Estimates, from a fitted model

Columns: ML-estimated coefficient of thermal conductivity [W m⁻¹ K⁻¹]; ML-estimated highest zone-centre phonon frequency [cm⁻¹]
Co0.03Cu1.97Ru: 43 261
Ce₂Ti₃Te₁₀: 1.4 243
Ho₂CdB₂S₇: 1.4 787
tantalum dinitride: 29 825
Cd₂Hg₂ZnS₅: 1.1 338
Ho₁.₉₉Ni₀.₀₁O₃ (#206): 9 600
Cd0.34Mn0.66Te: 1.7 191
GaCuSeO: 2.4 607